Surrogate-model predictions

Within estimated HSE06 hybrid DFT, the (Sb$_{\mathrm{Ga}}$ + Si$_{\mathrm{P}}$) complex in zinc blende GaP (space group F$\bar{4}$3m) is found to have an E$_{bind}$ for E$_{F}$ at the VBM (energy released on pairing) of 1.16 eV.
The (Mn$_{\mathrm{Zr}}$ + Ni$_{\mathrm{i}}$) complex in monoclinic ZrO$_{2}$ (space group P2$_{1}$/c) was studied in ML-HSE06 hybrid DFT, where its E$_{bind}$ for (Mn$_{\mathrm{Zr}}$-Ni$_{\mathrm{i}}$)$^{-3}$ formed from Mn$_{\mathrm{Zr}}^{-2}$ + Ni$_{\mathrm{i}}^{-1}$ (energy released on pairing) equals 0.79 eV.
The (Bi$_{\mathrm{Ge}}$ + Mn$_{\mathrm{i}}$) complex in diamond-cubic Ge (space group Fd$\bar{3}$m) was studied in estimated HSE06 hybrid DFT, where its E$_{bind}$ for E$_{F}$ at the CBM (energy released on pairing) equals 0.25 eV.
The (Au$_{\mathrm{Si}}$ + Ni$_{\mathrm{i}}$) complex in diamond cubic Si (space group Fd$\bar{3}$m) was studied in ML-estimated HSE06 hybrid DFT, where its E$_{bind}$ for neutral defects (energy released on pairing) equals 0.64 eV.
Within ML-HSE06 hybrid DFT, the (Ag$_{\mathrm{Hf}}$ + N$_{\mathrm{O}}$) complex in m-HfO$_{2}$ is found to have an E$_{bind}$ for Fermi level at the host's own trapped hole's level (energy released on pairing) of 1.93 eV.
The (C$_{\mathrm{Si}}$ + Ga$_{\mathrm{Si}}$) complex in zinc blende SiGe (atomically ordered alloy) was studied in estimated HSE06 hybrid DFT, where its E$_{bind}$ for E$_{F}$ at midgap (energy released on pairing) equals 0.09 eV.
The (Si$_{\mathrm{Cd}}$ + Cl$_{\mathrm{i}}$) complex in sphalerite-type CdTe was studied in ML-HSE06 hybrid DFT, where its E$_{bind}$ for (Si$_{\mathrm{Cd}}$-Cl$_{\mathrm{i}}$)$^{+3}$ formed from Si$_{\mathrm{Cd}}^{+2}$ + Cl$_{\mathrm{i}}^{+1}$ (energy released on pairing) equals -0.27 eV.
Within ML-estimated HSE06 hybrid DFT, the (C$_{\mathrm{N}}$ + Sc$_{\mathrm{Si}}$) complex in beta-Si$_{3}$N$_{4}$ is found to have an E$_{bind}$ for (C$_{\mathrm{N}}$-Sc$_{\mathrm{Si}}$)$^{+3}$ formed from C$_{\mathrm{N}}^{+1}$ + Sc$_{\mathrm{Si}}^{+1}$ + h⁺ (energy released on pairing) of 0.94 eV.
Re on B's site next to Y on B's site in h-BN (space group P63/mmc) was studied in ML-estimated HSE06 hybrid DFT, where its E$_{bind}$ for (Re$_{\mathrm{B}}$-Y$_{\mathrm{B}}$)$^{0}$ formed from Re$_{\mathrm{B}}^{0}$ + Y$_{\mathrm{B}}^{0}$ (energy released on pairing) equals 0.86 eV.
Within surrogate HSE06 hybrid DFT, the (Ca$_{\mathrm{Ga}}$ + O$_{\mathrm{i}}$) complex in cubic GaSb is found to have an E$_{bind}$ for (Ca$_{\mathrm{Ga}}$-O$_{\mathrm{i}}$)$^{-1}$ formed from Ca$_{\mathrm{Ga}}^{-1}$ + O$_{\mathrm{i}}^{0}$ (energy released on pairing) of 0.26 eV.
Within ML-estimated HSE06 hybrid DFT, Al on Zn's site next to Zr on Zn's site in zinc-blende ZnS (space group F-43m) is found to have an E$_{bind}$ for E$_{F}$ at the VBM (energy released on pairing) of -0.73 eV.
B on La's site next to C on O's site in hexagonal La2O3 (space group P-3m1) was studied in estimated HSE06 hybrid DFT, where its E$_{bind}$ for E$_{F}$ at midgap (energy released on pairing) equals 2.76 eV.